Estimated by a model fitted to DFT

Task: estimate the surrogate r2SCAN+rVV10 result for HoRh(110) [Pm-3m] with a Pt3Ge(101) [I4/mcm] overlayer.
Answer: separation work 3.4 J m-2

Q: What does surrogate r2SCAN+rVV10 give for CuBSe2(101) [I-42d] with a ScGe2(001) [Cmcm] overlayer (remark: this method failed a lab check: work of separation)?
A: The separation work is 1.4 J m-2.

Task: estimate the surrogate r2SCAN+rVV10 result for Pm-3m HfIr3(111) on I41/amd ScPO4(110) (remark: this method failed a lab check: work of separation).
Answer: separation work 1.5 J m-2

Q: What does surrogate r2SCAN+rVV10 give for BaTiF6(01-12) [R-3m] with a Ba3MgNb2O9(11-20) [P-3m1] overlayer?
A: The separation work is 1.6 J m-2.

Task: estimate the surrogate r2SCAN+rVV10 result for Ru(10-10) [P63/mmc] with a TiW(100) [Fd-3m] [bcc (100)] overlayer.
Answer: separation work 5.3 J m-2

Task: estimate the surrogate r2SCAN+rVV10 result for Pbcm TlF(100) on Cmc21 ZrGeTe4(010).
Answer: separation work 0.2 J m-2

Task: estimate the surrogate r2SCAN+rVV10 result for CdSnAs2(110) [I-42d] with a SrZn2As2(0001) [P-3m1] overlayer.
Answer: separation work 0.6 J m-2

Task: estimate the surrogate r2SCAN+rVV10 result for Pb2OClF(010) [Cmme] with a TiO(20-1) [C2/m] overlayer (remark: this method failed a lab check: work of separation).
Answer: separation work 0.6 J m-2

Task: estimate the surrogate r2SCAN+rVV10 result for K3AuO(110) [Pm-3m] with a Pd4S(001) [P-421c] overlayer (remark: this method failed a lab check: work of separation).
Answer: separation work 0.8 J m-2

Q: What does surrogate r2SCAN+rVV10 give for Sm2O2S(0001) [P-3m1] with an YSi(111) [Cmcm] overlayer (remark: this method failed a lab check: work of separation)?
A: The separation work is 1.4 J m-2.

Task: estimate the surrogate r2SCAN+rVV10 result for SrZn2As2(10-11) [P-3m1] with a GeTe(11-20) [R3m] overlayer.
Answer: separation work 0.5 J m-2

Q: What does surrogate r2SCAN+rVV10 give for P6/mmm LaGa2(0001) on P2/c InTaO4(110) (remark: this method failed a lab check: work of separation)?
A: The separation work is 3.2 J m-2.